Neural-network predictions for known or invented materials (not first-principles results).

1. Ir(111)/BaSO4(100): ML-r2SCAN+rVV10 (remark: this method failed a lab check) interfacial cleavage energy 0.6 J/m^2
2. Ca(111) on LaAlO3(11−20) (rhombohedral perovskite structure): ML-r2SCAN+rVV10 (remark: this method failed a lab check) interfacial cleavage energy 1.3 J/m^2
3. Nb(110)/MgF2(100): ML-r2SCAN+rVV10 (remark: this method failed a lab check) interfacial cleavage energy 0.7 J/m^2
4. Ru(0001)/zinc blende-type SiC(110): ML-r2SCAN+rVV10 (remark: this method failed a lab check) interfacial cleavage energy 4.0 J/m^2